compound & symmetry & functional & spectral extent of optical hyperbolicity [eV] \\
\hline
Nb₂Mn₂Al & Cmmm & ML-r2SCAN & 0.00 \\
PdPt4Te8 & P-3m1 & ML-r2SCAN+rVV10 & 0.00 \\
NiCuAu₆ & I4/mmm & ML-r2SCAN & 0.00 \\
Sr₁₂Ag₂Ir₃Pd₃ & P1 & ML-r2SCAN & 0.00 \\
Ru₃PdZn₄ & Pmmm & ML-r2SCAN & 0.00 \\
Ti₇VSiNi₃Ru₄ & I4mm & ML-r2SCAN & 0.00 \\
CuPt2Al3 & P4/mmm & ML-r2SCAN & 0.00 \\
Hf3Al7AgO10 & P1 & ML-r2SCAN & 0.47 \\
Mg₅Fe₆Sn & Immm & ML-r2SCAN & 0.00 \\
Sc₃Bi₂Si & P4/mmm & ML-r2SCAN & 0.00 \\
Sc₂AlPt₂ & Immm & ML-r2SCAN & 0.00 \\
Ba₂₁Ca₈Y₂Cu₇ & Amm2 & ML-r2SCAN & 0.00 \\
La₃Ni₂Sb₂Sn₄ & I4̄m2 & ML-r2SCAN & 0.00 \\
Sr₃Cd₁₁ & Immm & ML-r2SCAN & 0.00 \\
LaIn₂Sn₂ & I4/mmm & ML-r2SCAN & 0.00 \\
MgGeGa5 & P4/mmm & ML-r2SCAN & 0.00 \\
Pt₂Sc₅Al & Pbam & ML-r2SCAN & 0.00 \\
YSc2S4 & Cmcm & ML-r2SCAN & 0.37 \\
Ba₂Pt₄Ag₃Ga & P4̄m2 & ML-r2SCAN & 0.00 \\
CaCu₂Zn₂ & I4/mmm & ML-r2SCAN & 0.00 \\
Ti8N4O3 & C2/m & ML-r2SCAN & 0.00 \\
Ti₃IrRh₂Au & P3̄m1 & ML-r2SCAN & 0.00 \\
Mg₅Pd₄Rh & Pm & ML-r2SCAN & 0.00 \\
MgIn5Sn & P4/mmm & ML-r2SCAN & 0.00 \\